Estimates, from a fitted model

compound | ML-estimated Debye temperature θ_D [K]
cubic HgInAgSe₃ (No. 216): 153
La2Dy4InPd2: 172
Lu₅B₃: 261
Sm₂Ag₂Br₂O₇: 249
Nb1.98Mo0.02SnC: 361
Ca₅Ru₂: 244
Co₁₂P₅: 462
SiC₃: 1190